Output of a DFT surrogate for real and hypothetical materials

crystal & space group & case & theory & remark & result \\
\hline
beryllium silicate & Pnma & Li$_{Be}$ center, at the allowed chemical potentials that minimize its formation energy & ML-r2SCAN with HSE06 band edges & further charges may be stable & defect formation energy E^f for a mid-gap Fermi level -0.4 eV \\
NaTa0.5Sb0.5O3/NaTaO3 on SrTiO3(001) & - & - & an ML model of a dielectric-dependent hybrid with spin–orbit coupling & this method failed a lab check & barrier height for holes going from the first layer to the second layer -0.3 eV \\
YSb on AlN(000-1) & - & - & ML-r2SCAN with HSE06 band edges & this method failed a lab check & n-SBH 2.4 eV \\
K2Pb2Te3 & C2/c & - & ML-r2SCAN+rVV10 & - & effective hole mass 0.8 m_0 \\
Fe$_5$O$_7$ & C2/m & - & ML-r2SCAN, quasi-harmonic to first order & - & r2SCAN-calculated average linear thermal expansivity at room temperature 8 ppm/K \\
(201)-oriented UBa$_2$Cs$_3$S$_6$ surface & P$\bar{1}$ & - & ML-RPBE & - & hydrogen adsorption energy calculated with the RPBE functional 0.1 eV \\
Fm-3m Ag(100) on top of I4/mcm Co$_2$B(101) & - & - & ML-r2SCAN+rVV10 & this method failed a lab check & work of interfacial separation 2.6 J/m² \\
a-TaH (atomic ratio Ta:H = 90:10, 1.986 g/cm3) & - & - & ML-r2SCAN meta-GGA & a learned potential made the glass & static relative permittivity ε$_r$ 17 \\
Sr3CaLaAuSe5S & P21/m & - & ML-r2SCAN+rVV10 & without LO-TO splitting & highest-frequency Γ mode without LO–TO splitting 249 cm⁻¹ \\
a-Ga-Al-O (cation ratio Ga:Al = 91:9) & - & - & an ML model of a learned potential & - & density (d) 4.2 g/cm^3 \\
Rb$_2$USr$_2$S$_6$ & C2/m & - & ML-HSE06 hybrid DFT & - & estimated E$_g$ 2.4 eV \\
LiCaPO4 & Cmc21 & interstitial H & an ML model of the study of a defect (r2SCAN+rVV10, against HSE06's band edges) & further charges may be stable & defect formation energy E$_f$ (E$_F$ at midgap, most favorable chemical potentials) 1.9 eV \\
Ra$_6$Zr$_2$Sc$_{10}$B$_{12}$O$_{43}$ & C2/c & at 300 kelvin & ML-r2SCAN meta-GGA & - & lattice contribution to thermal conductivity in the isotopically pure limit 2.1 W m⁻¹ K⁻¹ \\
Tl3IrBr2F13 & C2/c & - & ML-r2SCAN meta-GGA & without LO-TO splitting & highest-frequency Γ mode without LO–TO splitting 622 cm⁻¹ \\
SrLa$_2$ZnO$_5$ & I4/mcm & N$_{O}$ center & ML-r2SCAN with HSE06 band edges & further charges may be stable & (0/-1) charge transition level above the VBM 1.7 eV \\
Zr8As3PPt4 & Pm & - & ML-r2SCAN meta-GGA & - & K$_0$ 152 GPa \\